Estimates from a network trained on simulations for materials that may not exist (not first-principles results)

Q: What does ML-HSE06 give for a magnesium self-interstitial in GaMgSe2 [I-42d, #122] (remark: further charges may be stable)?
A: The (+/0) charge transition level above the VBM is 1.40 eV.

Task: estimate the ML-HSE06 result for interstitial H in Sc6WO12 [R-3] (remark: further charges may be stable).
Answer: (+/0) charge transition level above the VBM 3.74 eV

Q: What does ML-DD-RSH-CAM give for Ir on V's site in Na2V4O11 [R-3c] (remark: further charges may be stable)?
A: The (+/0) charge transition level above the VBM is 2.05 eV.

Task: estimate the ML-r²SCAN with HSE06 band edges result for an iodine atom occupying a tellurium lattice site in zincospiroffite (Zn2Te3O8) (remark: further charges may be stable).
Answer: (+/0) charge transition level above the VBM 2.51 eV